Estimates from a network trained on simulations:

With ML-r2SCAN meta-GGA, we obtain for Nb3In2F9 (No. 12) a mean electron mass of 9.6 m_e.
With ML-r2SCAN+rVV10, we obtain for Cu2Ba3Rb2Sb2S10 (No. 12) (at 300 K) an isotopically pure lattice thermal conductivity of 0.58 W/(m K).
With ML-r2SCAN with HSE06 band edges, we obtain for tantalum trialuminide deposited on In2AsP (001) (remark: this method failed a lab check) an electron barrier of -0.14 eV.
Calculations on MnPd5 (No. 8) with ML-r2SCAN meta-GGA yield a plasma frequency of 4.07 eV.
Calculations on TlLi2CsCl6 (No. 8) with ML-r2SCAN+rVV10 yield a predicted band gap of 2.56 eV.
Calculations on Ba3Co10O17 (R-3m) with ML-r2SCAN+U yield an energy of formation of -1.62 eV/atom.
With ML-r2SCAN meta-GGA, we obtain for Au2IrCa5 (No. 55) a plasma frequency of 2.57 eV.
Calculations on Na4CoNiH8 (Pmma) with ML-r2SCAN meta-GGA yield a shear modulus of 23.1 GPa.
Calculations on the lead hafnate/Sr0.5Pb0.5HfO3 heterojunction on a (001) SrZrO3 substrate with an ML model of a dielectric-dependent hybrid + spin-orbit coupling (remark: this method failed a lab check) yield a hole barrier from the first layer into the second of 0.06 eV.
With ML-r2SCAN meta-GGA, we obtain for ErAgS2 (P3m1) a shear modulus of 18.5 GPa.
With ML-HSE06 hybrid DFT, we obtain for VO5Ta (No. 135) a predicted band gap of 3.36 eV.
With ML-r2SCAN meta-GGA, we obtain for Ag2Fr2GeTe4 (No. 70) (remark: without LO-TO splitting) a top optical phonon of 219 cm-1.